Estimates for ideal, clean interfaces

ML-estimated r2SCAN+rVV10 run on Cmcm YGe3(010) deposited on I4/mmm Ca4As2O(001) (remark: this method failed a lab check: work of separation) finished: work of separation = 0.94 J/m²
ML-estimated r2SCAN+rVV10 run on P6_3/mmc RhTe(10-10) deposited on Fm-3m K2Te(111) (remark: this method failed a lab check: work of separation) finished: work of separation = 0.26 J/m²
ML-estimated r2SCAN+rVV10 run on Pt(001) on Nb2C(0001) (anti-CdI2 structure) (remark: this method has passed no lab check, and failed one on pairs that react) finished: work of separation = 6.56 J/m²
ML-estimated r2SCAN+rVV10 run on Sc(0001)/polar orthorhombic hafnia-structured HfO2(100) interface (remark: this method failed a lab check: a work of adhesion's change between two substrates) finished: work of separation = 2.44 J/m²
ML-estimated r2SCAN+rVV10 run on I4/mmm Ba2ZrO4(110) deposited on F-43m ZnS(110) finished: work of separation = 1.03 J/m²
ML-estimated r2SCAN+rVV10 run on Pm-3m TaIr3(100) deposited on Fd-3m ScNi2(100) finished: work of separation = 4.59 J/m²
ML-estimated r2SCAN+rVV10 run on Ca(111)/B-terminated YB2(0001) interface (remark: this method has passed no lab check, and failed one on pairs that react) finished: work of separation = 3.76 J/m²
ML-estimated r2SCAN+rVV10 run on R-3m LaSb5O12(10-14) on Fm-3m Rb2SnCl6(110) finished: work of separation = 0.38 J/m²
ML-estimated r2SCAN+rVV10 run on Pm-3m VIr3(110) deposited on I4_1md TaP(001) finished: work of separation = 5.45 J/m²
ML-estimated r2SCAN+rVV10 run on P4mm BaTiO3(100) deposited on P2_1 Te2O5(100) finished: work of separation = 0.91 J/m²
ML-estimated r2SCAN+rVV10 run on P4bm Ba2TiSi2O8(100) deposited on Pnma BaCO3(100) finished: work of separation = 1.08 J/m²
ML-estimated r2SCAN+rVV10 run on P6/mmm SrPd5(0001) deposited on P2_1/m Ir4Si5(001) finished: work of separation = 4.46 J/m²
ML-estimated r2SCAN+rVV10 run on Pm-3m PrMg(100) deposited on P-3m1 Sc2C(0001) finished: work of separation = 1.78 J/m²
ML-estimated r2SCAN+rVV10 run on P6_3/mcm Sc5Ge3(0001) deposited on R-3m KTbS2(0001) (remark: this method failed a lab check: work of separation) finished: work of separation = 1.19 J/m²
ML-estimated r2SCAN+rVV10 run on P6/mmm YGa2(0001) deposited on P6_3/mcm Y5Si3(0001) finished: work of separation = 2.24 J/m²
ML-estimated r2SCAN+rVV10 run on Im-3m Na(110) deposited on Pm-3m TmAu(111) finished: work of separation = 1.11 J/m²